# ML estimates (not first-principles results)

With ML-r2SCAN+rVV10, we obtain for AuAsI (Cmcm, no. 63) a formation enthalpy of -0.02 eV atom⁻¹.